Estimates, from a fitted model

# ML-estimated bulk modulus K [GPa]; ML-estimated shear modulus G [gigapascals]; ML-estimated enthalpy of formation [eV per atom]; ML-estimated atomic volume Ω [Å³]
Mg3 Mn2 Tb2 = 51 27.6 -0.06 22.8
GdSi0.0105B0.3395Pd3 (Pm-3m, cubic) = 150 49.0 -0.81 16.24
MoI4 (molybdenum tetraiodide) = 15 8.2 -0.28 35.7
Au6 Hg5 Rh1 Sr2 = 80 23.2 -0.35 21.5
Ti3Si0.1Ge0.9C2 (P63/mmc, hexagonal) = 190 134 -0.91 12.22
N0.9Ti0.1H2 = 16 9.3 -0.30 8.28
Gd2 Ni1 = 50 19.4 -0.26 24.6
InCuPO = 90 33.8 -0.81 15.94